Estimated by a model fitted to DFT

Q: What does surrogate HSE give for a magnesium-on-hafnium substitution paired with an indium-on-hafnium substitution (Mg_Hf–In_Hf) in ferroelectric orthorhombic HfO2?
A: The binding energy (positive if they attract) (Fermi level at the conduction band's bottom) is -0.25 eV.

Q: What does ML-predicted r²SCAN give for carbon-vacancy-assisted migration of carbon-site vanadium in hexagonal SiC (P63mc) (4H, q=+2)?
A: The migration barrier is 5.43 eV.